Estimated by a model fitted to DFT

- baddeleyite-type HfO2, Cu_i-C_Hf complex: surrogate HSE06 E_bind (energy released on pairing) for Fermi level at the host's own trapped hole's level 0.49 eV